Predictions of a model fitted to DFT for materials that may not exist (not calculations):

We ran ML-r²SCAN on Ba4O6Sn (space group R-3c) and found that its zero point energy is 43.0 meV/atom.
We ran ML-r²SCAN+U on Ni2Se4Si (space group Pmmn) and found that its zero point energy is 36.1 meV/atom.